# Machine-learning estimates for real and hypothetical materials (not first-principles results)

[ML-r2SCAN+rVV10] film of TiN(001) on Al-terminated aluminium diboride-type AlB₂(10−14) (remark: this method failed a lab check): work of separation = 1.59 J/m²
[ML-r2SCAN] MgAl2Cu3Rh3S10 (I-4m2), (110) surface: surface energy = 0.79 J/m2
[ML-r2SCAN and r2SCAN+rVV10] Y₄As₂Te₂Se (C2/m, No. 12): static permittivity = 18.7
[ML-r2SCAN+rVV10] Sc2Ta2Ru3Re2 (P-3m1), (0001) surface: work function = 3.36 eV
[ML-r2SCAN+rVV10] Ge(100) [Fd-3m] covered by Hf(0001) [P6₃/mmc] (remark: this method failed a lab check): work of separation = 3.12 J/m²
[ML-r2SCAN] NdPtCuSi2 (I-4m2) (remark: 4f levels left out): predicted band gap = 0.00 eV
[ML-r2SCAN+rVV10 with HSE06 band edges] Mo(100) [Im-3m]/BAs(110) [F-43m] interface (remark: this method failed a lab check): electron barrier = 1.33 eV
[ML-r2SCAN] Gd₂SrO₄ (Pnma, No. 62), neutral Gd vacancy defect (Vac_Gd), μ_Gd at the Gd-rich limit: defect formation energy = 12.61 eV
[ML-r2SCAN+U] Cu₂GeO₄ (I-43m, No. 217): mean linear thermal expansion at 300 K = 5.8 ppm/K
[ML-r2SCAN] a-Si–La–O–N (32.5 at.% Si, 4.4 at.% La, 46.1 at.% O and 17 at.% N) (remark: a learned potential made the glass): formation energy = -2.43 eV/atom
[ML-r2SCAN+rVV10 with HSE06 band edges] SrNbO₃(010) [Pnma]/CuScO₂(10-10) [P6₃/mmc] interface (remark: this method failed a lab check): electron barrier = 1.12 eV
[an ML model of a dielectric-dependent hybrid + spin-orbit coupling] Ba₀.₅Pb₀.₅Hf₀.₇₅Ge₀.₂₅O₃/SrZrO₃ heterojunction grown on PbTiO₃(001) (remark: this method failed a lab check): hole barrier from the first layer into the second = 0.93 eV